Values estimated by a neural network for real and hypothetical materials (not simulated directly):

trigonal Cs₂MnV₁₆Ni₄ (space group P-3m1) / ML-r2SCAN+rVV10 / formation energy: 0.0 eV/atom
In8Cu12B20Sb5P30 (space group Pm) / ML-DFT (r2SCAN) / formation energy: -0.2 eV/atom
monoclinic Rb₂HgTeS (space group P2₁/m) / ML-r2SCAN+rVV10 / formation energy: -0.9 eV/atom
hexagonal TbCuGe (space group P6₃mc) / ML-DFT (r2SCAN) / formation energy: -0.8 eV/atom
CsPt2Se4 (space group P3) / ML-r2SCAN+rVV10 / formation energy: -0.6 eV/atom
rhombohedral Ba₂Al₂Ag₁₅ (space group R-3m) / ML-DFT (r2SCAN) / formation energy: -0.1 eV/atom
tetragonal ScSi₃ (space group I4/mmm) / ML-DFT (r2SCAN) / formation energy: -0.3 eV/atom
tetragonal VPd₂Zn (space group I4/mmm) / ML-DFT (r2SCAN) / formation energy: -0.4 eV/atom
Zn3TeS2 (space group Fdd2) / ML-r2SCAN+rVV10 / formation energy: -0.8 eV/atom
K2PbCdF6 (space group P21/c) / ML-DFT (r2SCAN) / formation energy: -2.7 eV/atom
Th2Sn7OsPt4S16O8 (space group P-1) / ML-r2SCANh / formation energy: -1.2 eV/atom
hexagonal Al₂Cr₂Te₃O₁₂ (space group P6₃/m) / ML-vdW-DF3-opt2 / formation energy: -1.9 eV/atom